Within ML-r²SCAN, CdLi2SiO4 (Pmn21, orthorhombic) is found to have an electron polaron mass of 0.60 m_e. AgCuMg2Ca3As4 (P21, monoclinic) was studied in ML-r²SCAN, where its electron polaron mass equals 0.336 m_e. GeW2O7 (P-1) was studied in ML-r²SCAN, where its electron polaron mass equals 2.17 m_e. Cs2Hf(NH2)6 (P-3) was studied in ML-r2SCAN+rVV10 and r2SCAN, where its electron polaron mass equals 0.96 m_e. TmKS2 (R-3m, rhombohedral) was studied in ML-r2SCAN+rVV10 and r2SCAN, where its electron polaron mass equals 0.77 m_e. YLiP2O7 (P21, monoclinic) was studied in ML-r²SCAN, where its electron polaron mass equals 1.05 m_e. MgAsO3 (R3, rhombohedral) was studied in ML-r²SCAN, where its electron polaron mass equals 3.01 m_e. Ba9Al7GaO15F12 (I41/a) was studied in ML-r²SCAN, where its electron polaron mass equals 1.28 m_e.